Surrogate-model predictions

We ran estimated HSE06 on interstitial Co beside substitutional In on the Hf sublattice in monoclinic HfO2 (remark: shallow levels aren't counted) and found that its ε(0/-1) referenced to the valence band edge is 4.28 eV.